Machine-learning estimates for materials that may not exist (not calculations):

According to ML-r2SCAN+rVV10, C6H5YF2S2 (P2_1/c) has a heat of formation of -0.73 eV per atom.
At the ML-r2SCAN level, Na2LiNbO4 (P2/c) (at 300 K) shows a lattice thermal conductivity without isotope scattering of 2.63 W m-1 K-1.
According to ML-r2SCAN, TiNb2Cu2Pd (Imma) has an estimated energy band gap of 0.00 eV.
According to ML-r2SCAN, Ca2Bi7Hf (P-4m2) has an unscreened plasma frequency of 4.44 eV.
According to ML-r2SCAN, Cs3Tc2Te36W13O7 (Im-3m) has a ρ(300 K) of 183 micro-ohm cm.
At the ML-r2SCAN+rVV10 with HSE06 band edges level, Co2Si(001) [Pnma]/SrGeO3(10-1) [C2/c] (remark: this method failed a lab check) shows a barrier height ΦBn of 1.04 eV.
According to ML-HSE06, Va_As in AgMg2AsSe4 (I-42m) (remark: further charges may be stable) has a (+/0) charge transition level above the VBM of 0.59 eV.
According to ML-HSE06, AuGaSiO5 (P3m1) has an estimated energy band gap of 2.77 eV.
According to ML-r2SCAN+rVV10, MgF2(110) [P4_2/mnm] deposited on Ge(110) [Fd-3m], coincidence cell 3 (remark: this method failed a lab check) has a work of separation of 0.42 J/m2.
At the ML-r2SCAN level, Sc3FeCuNi4 (Amm2) shows an unscreened plasma frequency of 2.88 eV.
According to an ML model of the study of a defect (r2SCAN, against HSE06's band edges), Fe_i in Hf14CoCu2Ir2O37 (P1) (remark: further charges may be stable) has a defect formation energy at mid-gap under the most favorable growth conditions of 1.44 eV.
According to ML-r2SCAN+rVV10, tin sesquisulfide (P2_1/m) (at 300 K) has a lattice thermal conductivity without isotope scattering of 2.10 W m-1 K-1.
At the ML-r2SCAN level, SrSi3Pt2 (P6/mmm) shows an unscreened plasma frequency of 4.81 eV.
At the ML-r2SCAN+D3 level, melt-quenched amorphous Si₁₁Sb₇Te₈₂ (remark: a learned potential made the glass) shows an energy of formation of 0.07 eV per atom.
According to ML-r2SCAN+rVV10, La4PtAsS2 (P2/m) has an unscreened plasma frequency of 2.43 eV.
At the ML-HSE06 level, KBaHfTaO6 (F-43m) shows an estimated energy band gap of 4.35 eV.